Compound; Theory; Remark; Conduction band offset ΔE_c (positive if lower in Al0.1875Ga0.8125N) [eV]
junction between AlGaN (Al fraction 0.1875) and In0.1875Al0.1875Ga0.625N grown on Al0.5Ga0.5N(10−10); ML-HSE06 + spin-orbit coupling; this method failed a lab check; -0.51